Estimated by a model fitted to DFT

Calculations on a nearest-neighbor C_O–Mn_i pair in monoclinic zirconium dioxide with ML-HSE06 (remark: shallow levels aren't counted) yield a (5+/3+) transition level above the valence band of 2.31 eV.
With surrogate HSE06, we obtain for a nearest-neighbor Se_O–F_i pair in quartz (silicon dioxide) [P3_221, no. 154] (remark: shallow levels aren't counted) a (2+/1+) double donor level above the valence band of 0.36 eV.
Calculations on a nearest-neighbor Au_C–O_C pair in cubic diamond (carbon) with estimated HSE06 (remark: shallow levels aren't counted) yield a (1+/0) donor level above the valence band of 1.28 eV.
Calculations on a pair made of substitutional Re on the Sn site and a Cu interstitial defect in alpha-SnO [P4/nmm, no. 129] with estimated HSE06 (remark: shallow levels aren't counted) yield a (3+/2+) triple donor level above the valence band of 0.07 eV.
Calculations on a nearest-neighbor Zn_Ga–C_i pair in β-gallium(III) oxide [C2/m, no. 12] with ML-predicted HSE06 (remark: shallow levels aren't counted) yield a (0/1-) acceptor level above the valence band of 3.83 eV.
Calculations on a nearest-neighbor Fe_Zn–F_i pair in B4 zinc(II) oxide with ML-predicted HSE06 (remark: shallow levels aren't counted) yield a (0/1-) acceptor level above the valence band of 2.31 eV.
With estimated HSE06, we obtain for Be on Ga's site next to Na on Ga's site in wurtzite GaN [P63mc] (remark: shallow levels aren't counted) a (1-/2-) double acceptor level above the valence band of 1.14 eV.
With ML-HSE06, we obtain for a nearest-neighbor Ti_C–Co_i pair in 4H-silicon carbide [P6_3mc, no. 186] (remark: shallow levels aren't counted) a (3+/2+) triple donor level above the valence band of 0.28 eV.
Calculations on a nearest-neighbor Fe_Si–P_Si pair in sinoite (disilicon dinitride oxide) with surrogate HSE06 (remark: shallow levels aren't counted) yield a (0/1-) acceptor level above the valence band of 3.73 eV.
With surrogate HSE06, we obtain for a nearest-neighbor Li_i–Mn_i pair in ZB indium(III) phosphide (remark: shallow levels aren't counted) a (2+/1+) double donor level above the valence band of 0.74 eV.
Calculations on a nearest-neighbor Be_i–H_i pair in m-hafnia with estimated HSE06 (remark: shallow levels aren't counted) yield a (1+/1-) transition level above the valence band of 4.88 eV.
With ML-predicted HSE06, we obtain for a nearest-neighbor F_As–Sn_Al pair in zinc-blende aluminum arsenide [F-43m, no. 216] (remark: shallow levels aren't counted) a (3+/2+) triple donor level above the valence band of 0.17 eV.